Estimates for ideal, clean interfaces

Q: What does ML-predicted r2SCAN+rVV10 give for Fm-3m Ag(111) on Pm-3m Ni3Ge(110)?
A: The work of separation is 3.03 J m-2.